Ba3Np2PuO9 in C2/m, no. 12; ML-DFT (r2SCAN); estimated band gap with SOC 0.55 eV